* black arsenic, dilute-limit Ge incorporation: ML-r2SCAN+rVV10 heat of solution with respect to the pure elemental solute 0.24 eV